U3Ni3Sb4 [I-43d, cubic], (411) surface
functional: ML-DFT (r2SCAN)
ionization potential: 4.13 eV

LiCaCuGeSe4 [I-4], (213) surface
functional: ML-DFT (r2SCAN)
ionization potential: 5.12 eV